| crystal | space group | theory | remark | result |
|---|---|---|---|---|
| a-SiO<sub>2</sub>/a-HfO<sub>2</sub> (oxide layer: 75% Y + 25% Rb) | - | ML-r2SCAN meta-GGA | a learned potential made the glass; this method failed a lab check; the HfO2 is largely crystalline | threshold shift -0.868 V |
| nickel niobium nitride NiNb<sub>2</sub>N<sub>4</sub> | Fd-3m, #227 | ML-DFT (PBEsol) | - | shear modulus 91 GPa |